| Formula | Space group | Method | Predicted band gap [eV] |
|---|---|---|---|
| Ru2SC2 | #164 | ML-HSE | 0.0 |